- SbRuF6 (space group R-3, rhombohedral): ML-DFT (r2SCAN) estimated volume deformation potential of the band gap aV 0.43 eV
- Sr2Ga4Mo5O20 (space group Cmme, orthorhombic): ML-r2SCAN+U estimated volume deformation potential of the band gap aV 0.75 eV
- Al4Bi3As (space group P-43m, cubic): ML-r2SCAN+rVV10 estimated volume deformation potential of the band gap aV -5.43 eV
- Li(XeF2)3(PF6) (space group P2_1, monoclinic): ML-r2SCAN+rVV10 estimated volume deformation potential of the band gap aV 0.71 eV
- KCaSbCl6 (space group P312, trigonal): ML-r2SCAN+rVV10 estimated volume deformation potential of the band gap aV 0.98 eV
- MgNiSnO4 (space group Imma, orthorhombic): ML-r2SCAN+U estimated volume deformation potential of the band gap aV -2.98 eV
- K2LiHSe2O6 (space group P2_1/m, monoclinic): ML-DFT (r2SCAN) estimated volume deformation potential of the band gap aV 0.35 eV
- NaBaAlTeO6 (space group P4/nmm, tetragonal): ML-DFT (r2SCAN) estimated volume deformation potential of the band gap aV -9.06 eV
- TlBiS2 (space group R-3m): ML-r2SCAN+rVV10 estimated volume deformation potential of the band gap aV 3.68 eV
- Rb2Nb3O5Cl7 (space group C2/c, monoclinic): ML-DFT (r2SCAN) estimated volume deformation potential of the band gap aV -0.67 eV
- strontium cobalt vanadate (SrCo2V2O8) (space group I4_1cd, tetragonal): ML-r2SCAN+U estimated volume deformation potential of the band gap aV 2.24 eV
- RuVO5 (space group Cc): ML-DFT (r2SCAN) estimated volume deformation potential of the band gap aV 0.99 eV
- CaNi(CN)4 (space group P42/mcm): ML-DFT (r2SCAN) estimated volume deformation potential of the band gap aV 1.53 eV
- Bi2Zr4O11 (space group C2/m, monoclinic): ML-DFT (r2SCAN) estimated volume deformation potential of the band gap aV 0.39 eV
- calcium orthotellurate (Ca3TeO6) (space group R3, rhombohedral): ML-DFT (r2SCAN) estimated volume deformation potential of the band gap aV -7.27 eV
- Sr2CrPO6 (space group I4/mmm, tetragonal): ML-r2SCAN+U estimated volume deformation potential of the band gap aV -1.11 eV
- Mo2OH8 (space group P1, triclinic): ML-r2SCAN+U+rVV10 estimated volume deformation potential of the band gap aV 1.39 eV
- Ba2CoF6 (space group Cmce): ML-DFT (r2SCAN) estimated volume deformation potential of the band gap aV 1.05 eV
- Ag3In2GaTe6 (space group C2): ML-r2SCAN+rVV10 estimated volume deformation potential of the band gap aV -2.70 eV
- C10H6ClN3S (space group P-1, triclinic): ML-r2SCAN+rVV10 estimated volume deformation potential of the band gap aV 1.28 eV
- YAgSn2Se4 (space group Fd-3m, cubic): ML-DFT (r2SCAN) estimated volume deformation potential of the band gap aV 2.35 eV
- NaZr3(HCO4)2(CO4) (space group C2/c): ML-DFT (r2SCAN) estimated volume deformation potential of the band gap aV -0.61 eV
- AgNbSiS4 (space group Pnma, orthorhombic): ML-r2SCAN+rVV10 estimated volume deformation potential of the band gap aV 0.78 eV
- NaRb3S2 (space group C2/m): ML-DFT (r2SCAN) estimated volume deformation potential of the band gap aV -3.11 eV